A fitted model's guesses

C5H5MnN3O5 (Pnma, No. 62); ML-r²SCAN+rVV10 shifted to the HSE06 gap; predicted onset above band gap 0.050 eV
NaAs (P212121, No. 19); ML-r²SCAN+rVV10 shifted to the HSE06 gap; predicted onset above band gap 0.101 eV
LiBi2Se3Cl (P21/m, No. 11); ML-r²SCAN+rVV10 shifted to the HSE06 gap; predicted onset above band gap 0.324 eV
Na2TlInTe3O (C2/c, No. 15); ML-r²SCAN+rVV10 shifted to the HSE06 gap; predicted onset above band gap 0.195 eV
LiPdBr3 (R3c, No. 161); ML-r²SCAN+rVV10 shifted to the HSE06 gap; predicted onset above band gap 0.133 eV
CsTi2H2F11 (P-1); ML-r²SCAN shifted to the HSE06 gap; predicted onset above band gap 0.047 eV
CeAg2UO2Te2 (P4mm, No. 99); ML-r²SCAN shifted to the HSE06 gap; predicted onset above band gap 0.110 eV
Cs4Tl3ScO8 (R-3m, No. 166); ML-r²SCAN shifted to the HSE06 gap; predicted onset above band gap 0.528 eV
KUAsO6 (P21/c, No. 14); ML-r²SCAN shifted to the HSE06 gap; predicted onset above band gap 0.112 eV
BaV(AsO4)2 (C2/m, No. 12); ML-r²SCAN+U shifted to the HSE06 gap; predicted onset above band gap 0.240 eV
Rb2KAsF6 (Fm-3m, No. 225); ML-r²SCAN shifted to the HSE06 gap; predicted onset above band gap 0.058 eV
ordered Mg0.75Zn0.25O (Pmmm, No. 47); ML-r²SCAN shifted to the HSE06 gap; predicted onset above band gap 0.797 eV
C9H6MgN6O2 (C2/m, No. 12); ML-r²SCAN+rVV10 shifted to the HSE06 gap; predicted onset above band gap 0.075 eV
BiTe2O6 (C2/m, No. 12); ML-r²SCAN shifted to the HSE06 gap; predicted onset above band gap 0.196 eV
Ba3OTe2 (Pnma, No. 62); ML-r²SCAN shifted to the HSE06 gap; predicted onset above band gap 0.180 eV
Rb4Ca2Te3O15 (C2/c, No. 15); ML-r²SCAN shifted to the HSE06 gap; predicted onset above band gap 0.333 eV
K3HgZn2F9 (P-3m1); ML-r²SCAN+U shifted to the HSE06 gap; predicted onset above band gap 1.180 eV
SrAgCrTe3 (P21/m, No. 11); ML-r²SCAN+rVV10 shifted to the HSE06 gap; predicted onset above band gap 0.330 eV
RbKPtS2 (Imm2, No. 44); ML-r²SCAN+rVV10 shifted to the HSE06 gap; predicted onset above band gap 0.759 eV
Rb4MnCl6 (R-3c, No. 167); ML-r²SCAN+U+rVV10 shifted to the HSE06 gap; predicted onset above band gap 0.575 eV
Se16H17BaO5 (P-1, No. 2); ML-r²SCAN+rVV10 shifted to the HSE06 gap; predicted onset above band gap 0.153 eV
BaFeS3 (P61, No. 169); ML-r²SCAN shifted to the HSE06 gap; predicted onset above band gap 0.080 eV
BaGa2O4 (Ama2, No. 40); ML-r²SCAN shifted to the HSE06 gap; predicted onset above band gap 0.149 eV
Sr23BeHf4O32 (Cm, No. 8); ML-r²SCAN shifted to the HSE06 gap; predicted onset above band gap 0.231 eV